Estimated by a model fitted to DFT

Crystal  Symmetry  System  Theory  Result
θ-Al2O3  -  P incorporated on the O sublattice complexed with Cr in an interstitial position (P_O–Cr_i)  ML-DFT-HSE06  binding energy (positive if they attract) (between neutral defects) 3.1 eV
monoclinic HfO2  No. 14  As incorporated on the Hf sublattice complexed with Cd incorporated on the Hf sublattice (AsHf–CdHf)  estimated DFT-HSE06  binding energy (positive if they attract) (between neutral defects) 3.11 eV
cubic In2O3  -  P incorporated on the In sublattice complexed with a vacancy on the O sublattice (PIn–VO)  estimated DFT-HSE06  binding energy (positive if they attract) (P_In(+1) + v_O(+1) → P_In–v_O(+2)) 1.17 eV
3C-SiC  F-43m  Be on Si's site next to Ge on Si's site  estimated DFT-HSE06  binding energy (positive if they attract) (Be_Si(-1) + Ge_Si(0) → Be_Si–Ge_Si(-1)) -0.03 eV
α-Ge  -  substitutional Zn impurity complexed with N in an interstitial position (Zn_Ge–N_i)  ML-predicted DFT-HSE06  binding energy (positive if they attract) (Zn_Ge(-2) + N_i(+1) → Zn_Ge–N_i(-1)) 1.08 eV